Surrogate-model predictions

| Compound | Functional | Remark | Work of separation (WoS) [J/m2] |
|---|---|---|---|
| Fm-3m Rh2P(111) on R-3m Sb(0001) | ML-predicted r²SCAN+rVV10 | - | 1.29 |
| orthorhombic yttrium scandate (001) covered by rhombohedral LaCuO3 (10-14) | ML-predicted r²SCAN+rVV10 | this method failed a lab check: work of separation | 2.9 |
| tetragonal lanthanum copper oxysulfide (101) covered by trigonal CaMg2Sb2 (0001) | ML-predicted r²SCAN+rVV10 | - | 0.89 |
| P-62m TaN(10-10) on I4/mcm CoSn2(110) | ML-predicted r²SCAN+rVV10 | - | 2.49 |
| rhombohedral Bi2Te2S (0001) covered by orthorhombic iridium monosilicide (011) | ML-predicted r²SCAN+rVV10 | this method failed a lab check: work of separation | 0.56 |
| tetragonal InGaSb2 (100) [zincblende (110)] covered by hexagonal LaGa2 (10-12) | ML-predicted r²SCAN+rVV10 | this method failed a lab check: work of separation | 1.49 |
| cubic indium antimonide (111)A covered by cubic VRh3 (111) | ML-predicted r²SCAN+rVV10 | this method failed a lab check: work of separation | 2.64 |
| rhombohedral KPrTe2 (0001) covered by orthorhombic yttrium monosilicide (001) | ML-predicted r²SCAN+rVV10 | this method failed a lab check: work of separation | 0.34 |